Surrogate-model predictions

compound; theory; remark; result
AlInAs2(100) [P-4m2] [zincblende (110)]/SiO2(10-11) [P3221] interface; ML-estimated r²SCAN+rVV10; -; separation work 1.5 J/m²
NiMnSb(110) [F-43m]/Rb2TeCl6(110) [Fm-3m] interface; ML-estimated r²SCAN+rVV10; this method failed a lab check: work of separation; separation work 1 J/m²
C(111) (diamond type)/Al(111) interface; ML-estimated r²SCAN+rVV10; this method failed its lab check; ideal work of separation (W_sep) 0.8 J/m²
Ti(0001) [P63/mmc]/Ru(10-10) [P63/mmc] interface; ML-estimated r²SCAN+rVV10; -; separation work 6.1 J/m²
HfRu(110) [Pm-3m]/CaSc2O4(001) [Pnma] interface; ML-estimated r²SCAN+rVV10; this method failed a lab check: work of separation; separation work 2.2 J/m²
PrMg2(111) [Fd-3m]/NdHg(111) [Pm-3m] interface; ML-estimated r²SCAN+rVV10; -; separation work 1.9 J/m²
Li(110) on W2C(101) (ζ-Fe2N structure); ML-estimated r²SCAN+rVV10; this method has passed no lab check, and failed one on pairs that react; ideal work of separation (W_sep) 2.6 J/m²
Tm(0001) [P63/mmc]/SrCaGe(001) [Pnma] interface; ML-estimated r²SCAN+rVV10; this method failed a lab check: work of separation; separation work 1.5 J/m²
P-43n Ag3PO4(110) on Pbcn Rh2S3(010); ML-estimated r²SCAN+rVV10; -; separation work 1 J/m²
Fm-3m NiSi2(111) on Pm-3m PaIr3(111); ML-estimated r²SCAN+rVV10; -; separation work 3.6 J/m²
PrScO3(101) [Pnma]/ZnCr2O4(100) [Fd-3m] interface; ML-estimated r²SCAN+rVV10; -; separation work 2.7 J/m²
PtTe(0001) [R-3m]/HfH2(112) [I4/mmm] interface; ML-estimated r²SCAN+rVV10; -; separation work 1.5 J/m²
I4/mcm Zr2Si(001) on Im-3m Na(100); ML-estimated r²SCAN+rVV10; -; separation work 1.1 J/m²
Al(100) [Fm-3m]/AgAuF4(100) [I4/mcm] interface; ML-estimated r²SCAN+rVV10; this method failed a lab check: work of separation; separation work 4.1 J/m²
R3m NiS(10-11) on P212121 BaGeO3(001); ML-estimated r²SCAN+rVV10; this method failed a lab check: work of separation; separation work 0.8 J/m²
CuS(0001) [P63/mmc]/Be(10-10) [P63/mmc] interface; ML-estimated r²SCAN+rVV10; -; separation work 2 J/m²
Pd3S(001) [Cmcm]/CoPt(101) [P4/mmm] interface; ML-estimated r²SCAN+rVV10; -; separation work 2.6 J/m²
Pm-3m CsPbCl3(100) on Fm-3m Na2S(111); ML-estimated r²SCAN+rVV10; -; separation work 0.5 J/m²
Be(0001) [P63/mmc]/YIr2(111) [Fd-3m] interface; ML-estimated r²SCAN+rVV10; -; separation work 3.3 J/m²
V3Ge(100) [Pm-3n]/Pd7Se4(110) [P21212] interface; ML-estimated r²SCAN+rVV10; -; separation work 3.8 J/m²
Na(110) [Im-3m]/Gd3NbO7(111) [Cmcm] interface; ML-estimated r²SCAN+rVV10; this method failed a lab check: work of separation; separation work 1.2 J/m²
PrPt2(100) [Fd-3m]/BaWO4(001) [I41/a] interface; ML-estimated r²SCAN+rVV10; this method failed a lab check: work of separation; separation work 1.3 J/m²
V3Ge(110) [Pm-3n]/PtAl(100) [P213] interface; ML-estimated r²SCAN+rVV10; -; separation work 4 J/m²
V3S(110) [I-42m]/YB12(110) [Fm-3m] interface; ML-estimated r²SCAN+rVV10; -; separation work 3.6 J/m²
Mg2Ge(111) [Fm-3m]/RbLuS2(10-14) [R-3m] interface; ML-estimated r²SCAN+rVV10; -; separation work 0.7 J/m²
Rh(110) [Fm-3m]/K2PtS2(011) [Immm] interface; ML-estimated r²SCAN+rVV10; this method failed a lab check: work of separation; separation work 1.3 J/m²
InP(100) [F-43m]/KErS2(10-14) [R-3m] interface; ML-estimated r²SCAN+rVV10; -; separation work 0.8 J/m²
Pt3Si(110) [C2/m]/SrSn(001) [Cmcm] interface; ML-estimated r²SCAN+rVV10; -; separation work 2.1 J/m²
FeSn(0001) [P6/mmm]/V5Si3(101) [I4/mcm] interface; ML-estimated r²SCAN+rVV10; -; separation work 4 J/m²
ScTe(10-10) [P63/mmc]/Ga2Te5(100) [I4/m] interface; ML-estimated r²SCAN+rVV10; this method failed a lab check: work of separation; separation work 0.3 J/m²
VN(100) [Fm-3m]/CdS(10-10) [P63mc] interface; ML-estimated r²SCAN+rVV10; this method failed a lab check: work of separation; separation work 0.7 J/m²
PbS(110) [Fm-3m]/Ge(100) [Fd-3m] interface; ML-estimated r²SCAN+rVV10; -; separation work 1.1 J/m²